Approximate values: calculated results with some random noise added.

According to approximate r²SCAN (VASP, relaxed), the change in electron Schottky barrier height for Sb for Si in plane 5 (site 1, with 1 Ge and 3 Si as neighbours) at a contact of amorphous Ti0.50(Si,Ge)0.50 on Si0.5Ge0.5, wide sample 2 equals about -0.34 eV.
For C for Ge in the film (site 24, with 7 Ti as neighbours) at a contact of amorphous Ti0.50(Si,Ge)0.50 on Si0.5Ge0.5, wide sample 6, the change in electron Schottky barrier height at the approximate HSE06 with spin–orbit coupling level of theory is about 0.16 eV.
Entry for substitutional In on Si site 1, coordinated by 3 Ti and 3 Si, on the film side of the interface between Si and amorphous Ti0.50Si0.50 (wide sample 5): approximate HSE06 (VASP, unrelaxed) change in electron Schottky barrier height = about -0.03 eV.
Applied to a-Ti0.50Si0.50/Si (contact sample 8, dopant: In_Si, plane 2, site 4, NN: 4 Si), approximate r²SCAN (VASP, relaxed) gives the change in electron Schottky barrier height as about 0.28 eV.
Approximate HSE06 with spin–orbit coupling change in electron Schottky barrier height for an amorphous Ti0.50Si0.50 contact on Si (sample 6) with P at void site 3 of the film, next to 1 Ti and 4 Si atoms: about 0.15 eV.
Turning to a-Ti0.50Si0.50/Si (contact sample 7, dopant: B_Si, plane 3, site 3, NN: 4 Si), the approximate HSE06 (Ansatz, unrelaxed) change in electron Schottky barrier height amounts to about 0.49 eV.
Note that the approximate HSE06 with spin–orbit coupling change in electron Schottky barrier height for a-Y0.33Si0.67/Si contact sample #4 with Si-site B in the film (site #1, neighbors 1 × Y, 3 × Si) is about 0.18 eV.
Approximate r²SCAN (VASP, relaxed) puts the change in electron Schottky barrier height for S for Ge in the film (site 1, with 1 Ti, 3 Ge and 1 Si as neighbours) at a contact of amorphous Ti0.50(Si,Ge)0.50 on Si0.5Ge0.5, sample 1 at about 0.1 eV.
According to approximate r²SCAN (VASP, relaxed), the change in electron Schottky barrier height for P-doped a-Ti0.33(Si,Ge)0.67/Si0.5Ge0.5 contact sample 4 (dopant on Si site 1, plane 3, coordination: 3 Ge + 1 Si) equals about -0.4 eV.
The predicted change in electron Schottky barrier height for In for Ge in plane 2 (site 3, with 1 Ge and 3 Si as neighbours) at a contact of amorphous Ti0.33(Si,Ge)0.67 on Si0.5Ge0.5, sample 3, using approximate r²SCAN (VASP, relaxed), is 0.2 eV.
For the change in electron Schottky barrier height for Sb for Si in plane 4 (site 3, with 4 Si as neighbours) at a contact of amorphous Ni0.50Si0.50 on Si, sample 4, the approximate r²SCAN (VASP, relaxed) value is about -0.9 eV.
Method: approximate HSE06 with spin–orbit coupling; property: change in electron Schottky barrier height; structure: a-Ti0.50Si0.50/Si contact sample #3 with Si-site C in the film (site #2, neighbors 4 × Ti, 4 × Si); value: 0.1 eV.
For Sn for Si in plane 2 (site 3, with 1 Ti and 4 Si as neighbours) at a contact of amorphous Ti0.62Si0.38 on Si, sample 1, we find the approximate r²SCAN (VASP, relaxed) change in electron Schottky barrier height to be about -0.11 eV.
For reference, the approximate r²SCAN (VASP, relaxed) change in electron Schottky barrier height for a-Ti0.50Si0.50/Si (contact sample 3, dopant: As_Si, plane 5, site 1, NN: 4 Si) is about -0.21 eV.
With approximate HSE06 (VASP, unrelaxed), the change in electron Schottky barrier height for a-Ni0.50Si0.50/Si (contact sample 3, dopant: Ga_Si, plane 3, site 1, NN: 4 Si) is about 0.39 eV.
Approximate r²SCAN (VASP, relaxed) predicts the change in electron Schottky barrier height for an amorphous Ti0.33(Si,Ge)0.67 contact on Si0.5Ge0.5 (sample 2) with the Ge atom at site 3 of layer 1 (coordinated to 1 Ti, 2 Ge and 1 Si) replaced by C to be about 0.00 eV.
The table lists the approximate r²SCAN (VASP, unrelaxed) change in electron Schottky barrier height for P in a void of the film (site 2, with 1 Ti and 4 Si as neighbours) at a contact of amorphous Ti0.50Si0.50 on Si, sample 1 as about 0.18 eV.
